Estimated by a model fitted to DFT

ML-estimated HSE06 predicts that a complex of an interstitial vanadium atom and an interstitial manganese atom in diamond cubic elemental silicon (space group Fd-3m, no. 227) has a binding energy (positive if they attract) (Mn_i(+1) + vanadium_i(+1) → Mn_i–vanadium_i(+2)) of 0.64 eV.

ML-predicted r2SCAN predicts that Pd migration by the interstitial mechanism in HfO2 (space group P21/c) (monoclinic, charge +3) has a migration barrier of 3.49 eV.

estimated r2SCAN predicts that migration of the chromium interstitial in wurtzite gallium mononitride (+1 charge state) has a migration barrier of 1.37 eV.

ML-predicted HSE06 predicts that a complex of an interstitial cobalt atom and a germanium dopant on a zirconium site in monoclinic zirconium(IV) oxide has a binding energy (positive if they attract) (Ge_Zr(-2) + Co_i(0) → Ge_Zr–Co_i(-2)) of 0.58 eV.

surrogate HSE06 predicts that a complex of a manganese dopant on a zirconium site and a lithium dopant on a hafnium site in HfZrO4 (hafnium zirconate) (space group Pc, no. 7) (modeled as an ordered alloy) has a binding energy (positive if they attract) (Li_Hf(0) + Mn_Zr(0) → Li_Hf–Mn_Zr(0)) of 0.91 eV.

ML-predicted HSE06 predicts that a complex of a vacant silicon site and a zinc dopant on a carbon site in 4H-carborundum has a binding energy (positive if they attract) (between neutral defects) of 4.33 eV.

estimated HSE06 predicts that Fe on Al's site next to Ti on Al's site in wurtzite AlN (space group P63mc) (remark: shallow levels aren't counted) has a transition level above valence band (0/-1) of 4.06 eV.

ML-HSE06 predicts that a complex of an interstitial beryllium atom and an arsenic dopant on an oxygen site in theta-aluminum(III) oxide (space group C2/m, no. 12) (remark: shallow levels aren't counted) has a transition level above valence band (+1/-1) of 5.67 eV.

estimated HSE06 gives As on N's site next to Be on B's site in BN (space group F-43m) a binding energy (positive if they attract) (Fermi level at mid-gap) of -0.43 eV.

ML-predicted HSE06 gives Be on In's site next to Si on In's site in bixbyite In2O3 (space group Ia-3) a binding energy (positive if they attract) (Be_In(+1) + Si_In(+1) → Be_In–Si_In(+2)) of 0.76 eV.